Surrogate-model predictions

Within ML-predicted HSE06, the F_O-K_i pair in alpha-Al2O3 is found to have a complex binding energy, F_O(-1) + K_i(+1) → F_O–K_i(0) of 1.41 eV. Within estimated HSE06, the Mo_Ga-Mn_i pair in β-Ga2O3 (space group C2/m) is found to have a binding energy of the complex formed via Mo_Ga(+1) + Mn_i(+2) → Mo_Ga–Mn_i(+3) of -0.75 eV. The Ca_In-H_i pair in InGaZnO4 (space group P2/m) (an ordered alloy) was studied in surrogate HSE06, where its energy released by the reaction Ca_In(0) + H_i(+1) → Ca_In–H_i(+1) equals 0.38 eV. S occupying one O site and Sc at a site normally held by Zn side by side in zincite (ZnO) was studied in ML-HSE06, where its binding energy with pair and constituents neutral equals -0.22 eV. Within ML-predicted HSE06, a nearest-neighbor pair of Ta at a Ga site and a Cu atom occupying a Ga site in zinc-blende GaAs is found to have a binding energy of the neutral pair of 2.06 eV. A complex of one K atom in an interstitial position and Ti at a site normally held by Al at nearest-neighbour separation in wurtzite AlN was studied in surrogate HSE06, where its complex binding energy with E_F at the valence band's top equals -0.36 eV. Zr on the In site beside a Cd atom occupying an In site in bixbyite In2O3 was studied in ML-predicted HSE06, where its stabilization energy of the pair in Cd_In(0) + Zr_In(+1) → Cd_In–Zr_In(+1) equals 0.23 eV. A La atom occupying a Si site paired with substitutional Sb on the Si sublattice in zinc-blende SiGe (an ordered alloy) was studied in estimated HSE06, where its binding energy evaluated at the valence band's top equals -0.12 eV. The vanadium interstitial complexed with substitutional magnesium in diamond cubic Si (space group No. 227) was studied in estimated HSE06 hybrid DFT, where its E<sub>b</sub> for Mg<sub>Si</sub><sup>2-</sup> + vanadium<sub>i</sub><sup>+</sup> ⇌ (Mg<sub>Si</sub>–vanadium<sub>i</sub>)<sup>-</sup> (isolated defects minus complex) equals 1.47 eV. A zirconium atom occupying a hafnium site beside lanthanum substituting for hafnium in HfZrO4 (space group Pc) (an ordered alloy) was studied in surrogate HSE06, where its neutral binding energy equals 0.05 eV. An extra, interstitial H atom beside S at a C site in 3C-SiC (space group F-43m) was studied in ML-HSE06, where its binding energy (positive if they attract) (between neutral defects) equals 2.41 eV. A nearest-neighbor pair of substitutional Lu on the Mo sublattice and substitutional F on the S sublattice in 2H-MoS2 (space group P63/mmc) was studied in estimated HSE06, where its complex binding energy for total charge -1 equals 0.89 eV. Within estimated HSE06, an interstitial Ni atom and Si occupying one O site on neighbouring sites in monoclinic HfO2 (space group P21/c) is found to have a pair binding energy (Si_O(-2) + Ni_i(0) → Si_O–Ni_i(-2)) of 1.13 eV. Fe on Ce's site next to N on O's site in ceria (CeO2) (space group Fm-3m) was studied in surrogate HSE06, where its binding energy for all-neutral constituents equals 1.07 eV. An extra Mg atom between lattice sites immediately neighbouring the Zr_Mg substitutional defect in rock-salt MgO was studied in estimated HSE06, where its binding energy (positive if they attract) (Zr_Mg(0) + Mg_i(+2) → Zr_Mg–Mg_i(+2)) equals 0.74 eV. Within ML-estimated HSE06, the H_i-Li_i complex in A-La2O3 is found to have a binding energy for all-neutral constituents of 3.63 eV.